Estimates for ideal, clean interfaces

CaTi2O4(021) (Cmcm)/ZrB2(0001) (P6/mmm) interface by surrogate r2SCAN+rVV10 -> W_sep 3.91 J/m^2
Ag(100) (Fm-3m)/FeRh(100) (Pm-3m) interface by surrogate r2SCAN+rVV10 -> W_sep 3.47 J/m^2
Ni2Si(100) (Pnma)/GeSe(100) (Pnma) interface by surrogate r2SCAN+rVV10 (remark: this method failed a lab check: work of separation) -> W_sep 1.8 J/m^2
Mg(0001) on Cu2O(111) (cuprite structure) by surrogate r2SCAN+rVV10 (remark: this method failed a lab check: a work of adhesion's change between two substrates) -> W_sep 2.34 J/m^2
NiB(010) (Cmcm)/B13C2(01-15) (R-3m) interface by surrogate r2SCAN+rVV10 -> W_sep 2.64 J/m^2
ZnIn2Se4(100) (I-4)/Pb2ZrTiO6(110) (I4mm) [perovskite (100)] interface by surrogate r2SCAN+rVV10 -> W_sep 0.28 J/m^2
LiPb(11-20) (R-3m)/NiAl(110) (Pm-3m) interface by surrogate r2SCAN+rVV10 -> W_sep 1.52 J/m^2
TaS2(0001) (P63/mmc)/CdGeAs2(110) (I-42d) interface by surrogate r2SCAN+rVV10 (remark: this method failed a lab check: work of separation) -> W_sep 0.34 J/m^2
PdTe2(0001) (P-3m1)/CaH2(100) (Pnma) interface by surrogate r2SCAN+rVV10 (remark: this method failed a lab check: work of separation) -> W_sep 0.48 J/m^2
NiAl(110) (Pm-3m)/TaIr3(111) (Pm-3m) interface by surrogate r2SCAN+rVV10 -> W_sep 4.24 J/m^2
Pd(111) (Fm-3m)/PbTe(100) (Fm-3m) interface by surrogate r2SCAN+rVV10 (remark: this method failed a lab check: work of separation) -> W_sep 2.01 J/m^2
PbClF(001) (P4/nmm)/RuS2(100) (Pa-3) interface by surrogate r2SCAN+rVV10 -> W_sep 0.82 J/m^2